Estimates, from a fitted model

Columns: ML-estimated fundamental gap [electronvolts]; ML-estimated bulk modulus [GPa]
FeZnMo2.85Re0.15O8 1.1 165
indium rhodium selenide (In0.15Rh0.85Se1.92) 0.65 110
Ba9Mn6H4O23 1.8 82
Si0.04Ge0.96 0.76 75
Ba6Al0.8Ga1.2SnSe11 2.0 36.0
K2Ba3NdIn11S22 2.3 42.6
Ba4KIn0.75Ga4.25Se12 2.5 29.5
BaAgBiSe3 1.0 38.8